Estimates, from a fitted model

For each compound: ML-estimated compression modulus [gigapascals]; ML-estimated thermal conductivity λ [W/(m K)]; ML-estimated linear coefficient of thermal expansion [10⁻⁶/K]; ML-estimated volume per atom [Å³ per atom]
Cr2P5 | 149 9 9.2 13.57
Cmcm Mo3N | 298 20 6.5 12.81
Ni0.47Au0.53 | 175 76 14.2 14.06
Pm-3m PS2F | 8.9 2.8 24.5 22.7
PrIn3Se6 | 49.3 0.62 13.9 26.1
NaV(BO3)2 | 50 5.0 17.6 10.88
Sm1.9Bi0.1Ir2O7 | 198 3.2 7.2 12.41
Zn2CdSn3As4P2 | 63 2.2 7.2 25.1
NaAs | 26.3 1.4 30.5 24.3
Cr2Fe2Br3O13 | 31.1 2.5 16.8 15.68
Ce2Br2O7 | 53 2.2 22.9 16.19
Na5ScSi2B2O11 | 73 1.8 12.9 11.73
NbGaSi2S7 | 29.6 1.7 10.8 22.1
P21/m K2TiHCl7 | 12.6 0.74 33.2 25.7
Fm-3m Rb2TeF6 | 18.5 0.77 36.0 18.40
AlB14Pt | 214 31 6.4 7.93